This document contains no calculations or measurements, only machine-learned estimates of what each named method would give. Some random noise has been added.

The surrogate r2SCAN number for the interface segregation energy (lowest-energy interface site minus semiconductor bulk site) of the amorphous Lu0.8Ti0.2O1.6/Si(001) interface with P substituting for Si (remark: an idealized interface; a learned potential made the glass) is -0.5 eV.
With exchange and correlation described by surrogate r2SCAN+rVV10, the relaxed work of separation (impurity left on the energetically preferred surface) for the RuAl(110)/Hf-ended orthorhombic perovskite-type SrHfO3(101) junction incorporating 11.3 atoms/nm² of Cl (remark: this method failed a lab check: a work of adhesion's change between two substrates) is 0.7 J/m2.
Within the surrogate HSE06 approximation, the pair binding energy (neutral charge states, negative if unbound) for a pair of adjacent defects in fluorite CaF2 comprising one vanadium atom in place of a host Ca atom and Cu at a site normally held by Ca takes the value 6.2 eV.
According to surrogate r2SCAN, the relaxed interfacial work of separation for an interface holding 3.7e14 atoms/cm² of O between Fe(110) and TiN(001) (rock salt structure) (remark: not checked against measurements) equals 1.5 J/m².
Estimated work of separation (relaxed, with the impurity staying on whichever surface gives the lower energy) for a film of Tl(0001) on KBr(001) (rock salt structure) with B at an areal density of 5.5 nm^-2 at the interface (remark: not checked against measurements) (surrogate r2SCAN): about 0.0 J/m2.
The short answer is that the surrogate HSE06 pair binding energy (energy of the isolated neutral defects minus that of the neutral pair) for Na substituting for W with an interstitial Zn atom as its nearest neighbour in WS2 (P63/mmc) is 2.5 eV.
The surrogate HSE06 value of the binding energy (separated minus paired, all defects neutral) for a pair of adjacent defects in GaSb (F-43m) comprising an extra Pd atom between lattice sites and one Fe atom in an interstitial position is 1.0 eV.
If surrogate HSE06 is used for a vacant site bordered by two B and two Se in substitutional positions in Si (Fd-3m) (remark: all defects neutral), the resulting total cluster binding energy is 7.3 eV.
Density functional theory with surrogate r2SCAN puts the dopant segregation energy for interstitial Li at an interface site in the Ti3Sb/Si(001) stack (remark: an idealized interface) at -0.4 eV.
The pairing energy (isolated neutral defects minus neutral pair, positive if bound) for an extra Pt atom between lattice sites adjacent to a single Se atom replacing Si in SiGe, ordered as zinc blende (the real alloy is random), according to surrogate HSE06, is 1.07 eV.
The entry for C at a site normally held by Si with Sc at a site normally held by Si as its nearest neighbour in SiO2 records the surrogate HSE06 defect-pair binding energy (all species neutral, positive for attraction) as about 1.5 eV.
The entry for Al on a host lattice site at the interface of Ge(111) with an overlayer of Rh2Ge (remark: an idealized interface) records the surrogate r2SCAN interfacial segregation energy (energy at the preferred interface site, taking the semiconductor interior as zero) as -1.03 eV.
We report the surrogate r2SCAN work of adhesion (energy per area to part the interface into relaxed surfaces, leaving the impurity where the energy is lower) for the Pb(111)/X1 oxyorthosilicate-type La2SiO5(100) interface after the addition of 5.7 atoms of O per square nanometre (remark: not checked against measurements) as 0.8 J/m².
System: rock salt-type TaN(110) coated with Tl(0001), with an amount of F equivalent to 0.25 ML at the boundary (remark: not checked against measurements); functional: surrogate r2SCAN; interfacial work of separation: about 0.9 J/m².
Surrogate r2SCAN+rVV10 relaxed adhesion energy (work per area to split the interface, minimized over which surface keeps the impurity) for TiN(001) on VB(101) (CrB structure) with N at 4.4 atoms per nm² trapped beneath the film (remark: this method has passed no lab check, and failed one on pairs that react): about 2.9 J/m2.
For the Ga monovacancy as a nearest neighbour of La on the Ga sublattice in zinc-blende GaSb, surrogate HSE06 gives the association energy (energy released on pairing, with all species neutral) as 1.18 eV.
For the Ta_W substitutional defect adjacent to substitutional B on the W site in WS2 (P63/mmc) (remark: all defects neutral), the defect-defect binding energy at the surrogate HSE06 level of theory is 0.38 eV.
